Rough figures, taken from calculations and perturbed at random.

Property: binding energy (positive if they attract) (Si_Hf(-1) + v_O(0) → Si_Hf–v_O(-1)); system: antisite Si on the Hf sublattice paired with a vacant O site in hafnon (HfO4Si); approximate PBE0 value: 0.82 eV.
Going by approximate r2SCAN meta-GGA, the shift of the band offsets (Si0.5Ge0.5 less Si) for Pb in place of Ge or Si at the interface of Si0.5Ge0.5 on Si(110) (1.19×10¹⁴ per cm²) (remark: the alloy is an ordered stand-in) should be -0.01 eV.
For a system consisting of KTa0.75Nb0.25O3/Ba0.5Pb0.5TiO3 on SrTiO3(001), the approximate dielectric-dependent hybrid+SOC hole barrier from the first layer into the second is -1.1 eV.
For a system consisting of Al migration by the interstitial mechanism in HfO2 (Pca21, polar orthorhombic, charge +1), the approximate HSE06 hybrid DFT migration barrier (along [0 0 1]) is 2.13 eV.
The approximate HSE06 hybrid DFT data give the binding energy (positive if they attract) (between neutral defects) for an Al atom occupying a Ge lattice site paired with a Si atom occupying a Ge lattice site in alpha-quartz GeO2 (#152) as about -0.29 eV.
In this work, the segregation energy per defect for the Ru (10-12) GB (2× supercell) with interstitial C (site 1) and a host vacancy (loose site) at the approximate r2SCAN meta-GGA level is about -0.61 eV.
